Estimated by a model fitted to DFT

crystal & functional & work of interfacial separation [J/m²] \\
\hline
P63/mmc Ru(10-10) on Pm-3m FeRh(100) & ML-estimated r²SCAN+rVV10 & 4.74 \\